Machine-learning estimates, not calculations

crystal	method	interfacial work of separation [J m-2]
HfTe2 (0001) grown on AuSn4 (001)	surrogate r²SCAN+rVV10	0.42
Ni3Si (100) grown on Ti (10-11)	surrogate r²SCAN+rVV10	5.4
PdAs2 (111) grown on PtCoO2 (0001)	surrogate r²SCAN+rVV10	4.36
δ-NbN (100) grown on Co2B (101)	surrogate r²SCAN+rVV10	3.2